Machine-learning estimates, not calculations

We ran surrogate r2SCAN+rVV10 on cubic BaF₂ (110) covered by chalcopyrite CuAlTe₂ (103) and found that its work per unit area to separate the interface into two free surfaces is 0.41 J/m^2.
We ran surrogate r2SCAN+rVV10 on rhombohedral GeSb₂Te₄ (0001) covered by cubic PdCu₃ (110) (remark: this method failed a lab check: work of separation) and found that its work per unit area to separate the interface into two free surfaces is 1.59 J/m^2.
When Pm-3m TiRe(110) on Fm-3m PbS(110) is calculated with surrogate r2SCAN+rVV10 (remark: this method failed a lab check: work of separation), the work per unit area to separate the interface into two free surfaces is 2.66 J/m^2.
We ran surrogate r2SCAN+rVV10 on the CuAu (101)/ReB₂ (112̄0) interface (remark: this method has passed no lab check, and failed one on pairs that react) and found that its reversible work per unit area to separate the interface into two free surfaces is 3.34 J/m^2.
When cubic AgBr (100) covered by P-AuBr (001) is calculated with surrogate r2SCAN+rVV10, the work per unit area to separate the interface into two free surfaces is 0.36 J/m^2.
When trigonal IrGe₄ (0001) covered by tetragonal FePt (101) is calculated with surrogate r2SCAN+rVV10, the work per unit area to separate the interface into two free surfaces is 2.79 J/m^2.
When orthorhombic BaH₂ (011) covered by orthorhombic TlI (010) is calculated with surrogate r2SCAN+rVV10, the work per unit area to separate the interface into two free surfaces is 0.57 J/m^2.
When the La (111)/Ta₂Si (101) interface is calculated with surrogate r2SCAN+rVV10 (remark: this method has passed no lab check, and failed one on pairs that react), the reversible work per unit area to separate the interface into two free surfaces is 2.94 J/m^2.
When γ-Bi₂MoO₆ (100) covered by tetragonal MgAs₄ (100) is calculated with surrogate r2SCAN+rVV10, the work per unit area to separate the interface into two free surfaces is 0.71 J/m^2.
We ran surrogate r2SCAN+rVV10 on Pm-3m LaMg(100) on Pm-3m SrTiO3(110) (remark: this method failed a lab check: work of separation) and found that its work per unit area to separate the interface into two free surfaces is 1.73 J/m^2.
We ran surrogate r2SCAN+rVV10 on cubic HfRu (111) covered by fcc Au (111) and found that its work per unit area to separate the interface into two free surfaces is 3.48 J/m^2.
We ran surrogate r2SCAN+rVV10 on rock-salt CdO (100) covered by pyrochlore La₂Sn₂O₇ (100) and found that its work per unit area to separate the interface into two free surfaces is 1.12 J/m^2.